F-43m ZnS(110) on R-3m Ba2NF(0001) by ML-r²SCAN+rVV10 with HSE06 band edges -> VBM of ZnS relative to Ba2NF -2.17 eV
La4As2O9 [P1] by ML-r2SCAN meta-GGA (remark: without LO-TO splitting) -> highest optical phonon frequency at Γ 740 cm^-1
Er2Se2S [P-3m1] by ML-r2SCAN meta-GGA -> static k value 15.0
Mg2HfS4 [P4122] by ML-r²SCAN and r²SCAN+rVV10 -> electronic part of the relative permittivity (εel) 5.33
In4PdY5 [P4/mmm] by ML-r2SCAN meta-GGA -> compression modulus 66 GPa
K2P [R-3m] by ML-r²SCAN+rVV10 -> conduction-band effective mass 0.31 m_e
Sr4Os3O7(BO3) [Amm2], (140) surface by ML-RPBE -> E_ads(Cl) from RPBE -1.78 eV
I-42d ZnGeP2(100) on I4/mmm Sr2TiO4(001) by ML-r²SCAN+rVV10 (remark: this method failed a lab check) -> work of separation per unit area 0.89 J m-2